P4/nmm LiOH(001) on P2/c ScNbO4(010)
functional: ML-r2SCAN+rVV10 with HSE06 band edges
valence offset (film less substrate): -0.39 eV

RhPb2–Ga2AsSb (001) interface
functional: ML-r2SCAN with HSE06 band edges
remark: this method failed a lab check
electron barrier: 0.20 eV

sodium auride (NaAu) in P6_3/mmc, hexagonal, (10-10) face
functional: ML-r²SCAN
surface energy: 0.34 J/m2

non-crystalline tungsten silicon boron oxynitride (Si/(W+Si+B) = 0.28, B/(W+Si+B) = 0.21, N/(N+O) = 0.11)
functional: ML-r2SCAN with HSE06's shift
remark: a learned potential made the glass; this method failed a lab check
estimated Tauc gap: 3.88 eV